Estimated by a model fitted to DFT

With surrogate HSE06, we obtain for a complex of a Cu_i interstitial and an extra, interstitial potassium atom in hexagonal BN a binding energy for all-neutral constituents of 2.96 eV.

With surrogate HSE06, we obtain for I on the S site paired with a S vacancy in the +3 charge state in zinc-blende ZnS a migration barrier of 1.88 eV.

Calculations on the Si_Zr-Li_i pair in monoclinic ZrO2 (P21/c) with ML-HSE06 yield a reaction energy gain for Si_Zr(-2) + Li_i(+1) → Si_Zr–Li_i(-1) of 1.26 eV.

Calculations on a nearest-neighbor pair of an extra, interstitial Cr atom and a W atom occupying a Si site in zircon, ZrSiO4 with surrogate HSE06 yield a binding energy evaluated at the valence band's top of -1.77 eV.

Calculations on a nearest-neighbor pair of P on the Si site and F replacing a Si atom in 3C-SiC with ML-predicted HSE06 (remark: shallow levels aren't counted) yield an energy of the +1/0 transition above the valence band top of 1.5 eV.

With ML-estimated HSE06, we obtain for the Si_O-Sr_Hf complex in monoclinic HfO2 (remark: shallow levels aren't counted) a transition level above valence band (-3/-4) of 4.3 eV.

Calculations on S on C's site next to interstitial vanadium (V, which isn't a vacancy) in C (Fd-3m) with ML-predicted HSE06 (remark: shallow levels aren't counted) yield a transition level above valence band (+3/+2) of 0.62 eV.

With ML-predicted r2SCAN, we obtain for vacancy-mediated barium diffusion in TiC (Fm-3m) (rock-salt, on Ti's site, paired with a vacancy of Ti) a migration barrier of 5.44 eV.

With ML-predicted HSE06, we obtain for O occupying one N site and an extra C atom between lattice sites side by side in wurtzite GaN a defect-pair binding energy for O_N(+1) + C_i(+1) → O_N–C_i(+2) of -0.58 eV.

With surrogate HSE06, we obtain for a complex of a single Co interstitial and the H interstitial at nearest-neighbour separation in c-Si (remark: shallow levels aren't counted) a transition level above valence band (+2/0) of 0.06 eV.

Calculations on Sr on La's site next to W on Al's site in rhombohedral LaAlO3 with surrogate HSE06 (remark: shallow levels aren't counted) yield an energy of the +1/0 transition above the valence band top of 3.6 eV.

Calculations on interstitial Fe and an extra Cl atom between lattice sites side by side in diamond-cubic Ge with ML-predicted HSE06 yield a charge-conserving binding energy for Cl_i(0) + Fe_i(0) → Cl_i–Fe_i(0) of 0.59 eV.

With ML-predicted r2SCAN, we obtain for the interstitial Co atom carrying total charge +3 in orthorhombic YF3 a kinetic barrier to long-range diffusion of 1.91 eV.

Calculations on Ge on interstitial sites in charge state -2 in Sc2O3 (Ia-3) (bixbyite) with ML-predicted HSE06 yield a migration barrier of 1.46 eV.

With ML-r2SCAN, we obtain for the interstitial Cr atom [+2] in bulk 2H-WSe2 a hopping barrier for long-range diffusion of 0.95 eV.

With estimated HSE06, we obtain for Ca on Mg's site next to Te on O's site in rock-salt MgO (remark: shallow levels aren't counted) a +2/+1 thermodynamic level (from VBM) of 1.38 eV.

With ML-predicted HSE, we obtain for a vanadium interstitial adjacent to an yttrium-on-zinc substitution in ZnTe a pairing energy for Y_{Zn}[+] + vanadium_{i}[2+] → (Y_{Zn}–vanadium_{i})[3+] (> 0 is attractive) of -0.43 eV.

With ML-estimated HSE06, we obtain for interstitial Nb atoms, q = +2 in quartz-type GeO2 a migration barrier of 1.08 eV.

With ML-estimated HSE06, we obtain for a single H interstitial as a nearest neighbour of Nb at a site normally held by Si in β-Si3N4 a binding energy (positive if they attract) (Nb_Si(-1) + H_i(-1) → Nb_Si–H_i(-2)) of 0.52 eV.

With ML-r2SCAN, we obtain for Mn migration by the interstitial mechanism in GaP (F-43m) (zinc-blende, charge 0) a migration barrier of 0.53 eV.

Calculations on a single Be atom replacing Ga and substitutional Ga on the Zn site on neighbouring sites in crystalline InGaZnO4, with Ga and Zn ordered in rows with ML-HSE06 yield a binding energy (positive if they attract) (Be_Ga(0) + Ga_Zn(+1) → Be_Ga–Ga_Zn(+1)) of 0.09 eV.

Calculations on interstitial Li paired with Be at an interstitial site at nearest-neighbour distance in monoclinic Ga2O3 with ML-predicted HSE06 yield a binding energy when E_F lies at the conduction band's bottom of 0.31 eV.

Calculations on Cl substituting for P next to a Se atom occupying a P site in zinc-blende InP (F-43m) with surrogate HSE06 yield a binding energy (attraction positive) for Cl_P(0) + Se_P(+1) → Cl_P–Se_P(+1) of 0.16 eV.

With ML-estimated r2SCAN, we obtain for the Fe interstitial [+3] in GaAs (zinc-blende) a hopping barrier for long-range diffusion of 0.86 eV.